Properties predicted by machine learning for real and hypothetical materials:

crystal & symmetry & system & theory & remark & result \\
\hline
junction between β-Al$_{0.75}$In$_{0.25}$GaO$_3$ and β-AlGaO$_3$ grown on β-AlIn$_{0.5}$Ga$_{0.5}$O$_3$(001) & - & - & an ML model of a dielectric-dependent hybrid with spin–orbit coupling & this method failed a lab check & barrier height for holes going from β-Al$_{0.75}$In$_{0.25}$GaO$_3$ to β-AlGaO$_3$ 0.07 eV \\
CaTi₀.₅Sn₀.₅O₃/BiSc₀.₇₅Ga₀.₂₅O₃ heterojunction on BiAl₀.₇₅Sc₀.₂₅O₃(001) & - & - & an ML model of a dielectric-dependent hybrid with spin–orbit coupling & this method failed a lab check & barrier height for electrons going from CaSn$_{0.5}$Ti$_{0.5}$O$_3$ to BiGa$_{0.25}$Sc$_{0.75}$O$_3$ -0.31 eV \\
LaMgO$_5$V (10-2) & P2$_1$/c & from the bulk band edges & ML-r²SCAN & - & ionization energy 7.02 eV \\
B$_{0.41}$Al$_{0.31}$Y$_{0.15}$Si$_{0.13}$O$_{1.565}$ glass & - & - & ML-r2SCAN with HSE06's shift & a learned potential made the glass; this method failed a lab check & predicted Tauc bandgap E$_g$ 6.66 eV \\
Y$_{0.7}$Hf$_{0.3}$O$_{1.65}$/GaN gate stack & - & - & ML-r2SCAN with hybrid band edges & a learned potential made the glass; this method failed a lab check & barrier height for electrons going from GaN to Y$_{0.7}$Hf$_{0.3}$O$_{1.65}$ 1.56 eV \\
HfO$_2$ with a MgMo overlayer, interfacial oxygen 7 nm⁻² & - & - & ML-r²SCAN & a learned potential made the glass; this method failed a lab check & effective work function 3.46 eV \\
AgFeNb$_2$O$_7$ & P1 & - & ML-r2SCAN+U and HSE06 & - & low-frequency dielectric constant 36.5 \\
La$_{12}$MgNi$_6$ & Im-3 & - & ML-r²SCAN & - & plasma frequency 1.99 eV \\